Estimates from a network trained on simulations for possibly hypothetical materials (not first-principles results):

When Zn$_{4}$Sb$_{2}$Te [I$\bar{4}$2d, #122] (at 300 kelvin) is calculated with ML-r2SCAN+rVV10, the κ$_{L}$ at 100 nm grain size is 1.15 W m-1 K-1.